Learned estimates of DFT results (not simulated directly)

Calculations on the Bi3Ni–amorphous HfO2 interface with ML-r2SCAN (remark: a learned potential made the glass; this method failed a lab check) yield an effective work function of 4.43 eV.

With ML-r2SCAN, we obtain for the crystalline WZr–amorphous ZrO2 interface (remark: a learned potential made the glass; this method failed a lab check) an effective work function of 3.65 eV.

Calculations on Ni3Zr on amorphous ZrO2 with ML-r2SCAN (remark: a learned potential made the glass; this method failed a lab check) yield an effective work function of 4.00 eV.

With ML-r2SCAN, we obtain for the crystalline TiZrN2–amorphous SiO2 interface (remark: a learned potential made the glass; this method failed a lab check) an effective work function of 3.27 eV.

Calculations on the AlCr–amorphous SiO2 interface with ML-r2SCAN (remark: a learned potential made the glass; this method failed a lab check) yield an effective work function of 3.89 eV.

With ML-r2SCAN, we obtain for the crystalline ZrAlN2–amorphous Al2O3 interface, with 4.5 interfacial O atoms per nm² (remark: a learned potential made the glass; this method failed a lab check) an effective work function of 3.78 eV.

Calculations on AgMo on amorphous HfO2 with 7 O/nm² between them with ML-r2SCAN (remark: a learned potential made the glass; this method failed a lab check) yield an effective work function of 4.91 eV.

With ML-r2SCAN, we obtain for the crystalline Pd–amorphous Al2O3 interface (remark: a learned potential made the glass; this method failed a lab check) an effective work function of 5.33 eV.

Calculations on the AuBa–amorphous ZrO2 interface, with 7 interfacial O atoms per nm² with ML-r2SCAN (remark: a learned potential made the glass; this method failed a lab check) yield an effective work function of 3.89 eV.

With ML-r2SCAN, we obtain for W3V on amorphous Al2O3 (remark: a learned potential made the glass; this method failed a lab check) an effective work function of 3.99 eV.

Calculations on the crystalline Bi3La–amorphous Al2O3 interface, with 7 interfacial O atoms per nm² with ML-r2SCAN (remark: a learned potential made the glass; this method failed a lab check) yield an effective work function of 4.70 eV.

Calculations on TaSi on amorphous Al2O3 with 4.5 O/nm² between them with ML-r2SCAN (remark: a learned potential made the glass; this method failed a lab check) yield an effective work function of 4.62 eV.

With ML-r2SCAN, we obtain for the crystalline Y–amorphous HfSiO4 interface, with 7 interfacial O atoms per nm² (remark: a learned potential made the glass; this method failed a lab check) an effective work function of 3.62 eV.

With ML-r2SCAN, we obtain for largely disordered La3Ru on amorphous Al2O3 with 4.5 O/nm² between them (remark: a learned potential made the glass; this method failed a lab check) an effective work function of 3.02 eV.

With ML-r2SCAN, we obtain for the CoTi–amorphous SiO2 interface (remark: a learned potential made the glass; this method failed a lab check) an effective work function of 3.73 eV.

With ML-r2SCAN, we obtain for the BiOs–amorphous HfO2 interface, with 7 interfacial O atoms per nm² (remark: a learned potential made the glass; this method failed a lab check) an effective work function of 4.89 eV.

Calculations on the largely disordered RuSc–amorphous ZrO2 interface, with 7 interfacial O atoms per nm² with ML-r2SCAN (remark: a learned potential made the glass; this method failed a lab check) yield an effective work function of 3.60 eV.

With ML-r2SCAN, we obtain for the crystalline IrNi–amorphous HfO2 interface (remark: a learned potential made the glass; this method failed a lab check) an effective work function of 4.89 eV.

With ML-r2SCAN, we obtain for the crystalline TiAlN2–amorphous HfO2 interface, with 2 interfacial O atoms per nm² (remark: a learned potential made the glass; this method failed a lab check) an effective work function of 3.96 eV.

With ML-r2SCAN, we obtain for the MoW–amorphous Al2O3 interface (remark: a learned potential made the glass; this method failed a lab check) an effective work function of 4.00 eV.

Calculations on the largely disordered RhTi–amorphous Al2O3 interface, with 2 interfacial O atoms per nm² with ML-r2SCAN (remark: a learned potential made the glass; this method failed a lab check) yield an effective work function of 4.09 eV.

Calculations on the CaSi–amorphous HfO2 interface, with 7 interfacial O atoms per nm² with ML-r2SCAN (remark: a learned potential made the glass; this method failed a lab check) yield an effective work function of 3.43 eV.

Calculations on the crystalline ScRu–amorphous Al2O3 interface with ML-r2SCAN (remark: a learned potential made the glass; this method failed a lab check) yield an effective work function of 3.71 eV.

With ML-r2SCAN, we obtain for the largely disordered Au3Al–amorphous Al2O3 interface (remark: a learned potential made the glass; this method failed a lab check) an effective work function of 4.46 eV.

Calculations on the Ru3Ag–amorphous HfO2 interface with ML-r2SCAN (remark: a learned potential made the glass; this method failed a lab check) yield an effective work function of 4.11 eV.

Calculations on the AuSr–amorphous SiO2 interface with ML-r2SCAN (remark: a learned potential made the glass; this method failed a lab check) yield an effective work function of 2.94 eV.

With ML-r2SCAN, we obtain for crystalline NbZrN2 on amorphous Al2O3 (remark: a learned potential made the glass; this method failed a lab check) an effective work function of 4.08 eV.

Calculations on the Sc3Pd–amorphous ZrO2 interface with ML-r2SCAN (remark: a learned potential made the glass; this method failed a lab check) yield an effective work function of 3.58 eV.

With ML-r2SCAN, we obtain for the ZrNi–amorphous HfO2 interface (remark: a learned potential made the glass; this method failed a lab check) an effective work function of 3.57 eV.

Calculations on the crystalline IrTa–amorphous Al2O3 interface with ML-r2SCAN (remark: a learned potential made the glass; this method failed a lab check) yield an effective work function of 4.39 eV.

With ML-r2SCAN, we obtain for Al3Zr on amorphous ZrO2 with 2 O/nm² between them (remark: a learned potential made the glass; this method failed a lab check) an effective work function of 3.68 eV.

Calculations on the Al3Au–amorphous Al2O3 interface with ML-r2SCAN (remark: a learned potential made the glass; this method failed a lab check) yield an effective work function of 3.65 eV.